Calculated results with some random noise added

diamond-cubic Ge (Fd-3m), V_Ge–Al_Ge complex
functional: approximate HSE06
remark: Al_Ge–v_Ge(-2) may not be converged
ε(2−/3−) − Ev: -0.02 eV

monoclinic HfZrO4 (Pc), O_i–F_O complex, modeled as an ordered alloy
functional: approximate HSE06
remark: F_O–O_i(-1) has rearranged away from the named sites; the host may rearrange around F_O–O_i(-3)
ε(−/3−) − Ev: 5.23 eV

rutile (TiO2), V_O–Ga_Ti complex
functional: approximate HSE06
remark: sensitive to the host's soft mode
ε(2+/+) − Ev: 0.67 eV

monoclinic ZrO2 (P21/c), In_Zr
functional: approximate HSE06
ε(0/−) − Ev: 0.52 eV

monoclinic HfO2 (P21/c), Sn_Hf
functional: approximate HSE06
ε(0/2−) − Ev: 4.27 eV

wurtzite AlN (P63mc), Ge on Al's site next to a vacancy of Al
functional: approximate HSE06
ε(+/0) − Ev: 1.19 eV

theta-Al2O3 (C2/m), Hf on Al's site
functional: approximate HSE06
ε(+/0) − Ev: 5.89 eV

hafnon (HfSiO4), N_O–Al_Si complex
functional: approximate HSE06
ε(−/2−) − Ev: 3.06 eV

InGaZnO4 (P2/m), N on O's site next to a vacancy of In, an ordered alloy
functional: approximate HSE06
ε(0/3−) − Ev: 2.5 eV

zinc-blende GaP (F-43m), V_Ga–Cd_Ga complex
functional: approximate HSE06
remark: Cd_Ga–v_Ga(0) can rearrange into a lower defect; the host may rearrange around Cd_Ga–v_Ga(0); Cd_Ga–v_Ga can rearrange into a lower defect
ε(0/2−) − Ev: 1.22 eV

cubic Y2O3, Zr_Y–Ca_Y complex
functional: approximate HSE06
ε(+/0) − Ev: 0.37 eV

wurtzite GaN (P63mc), As on N's site next to In on Ga's site
functional: approximate HSE06
ε(+/0) − Ev: 0.05 eV

cubic BN, V_N–Be_B complex
functional: approximate HSE06
ε(0/−) − Ev: 4.64 eV

diamond cubic Si, O_i–V_Si complex
functional: approximate HSE06
ε(+/0) − Ev: -0.28 eV

beta-Si3N4 (P63/m), O on N's site next to Si on N's site
functional: approximate HSE06
ε(−/2−) − Ev: 4.93 eV

bixbyite In2O3, V_O–N_O complex
functional: approximate HSE06
remark: the host may rearrange around N_O–v_O(+6); N_O–v_O(+6) may not be converged; the host may rearrange around N_O–v_O(+4)
ε(6+/4+) − Ev: 0.21 eV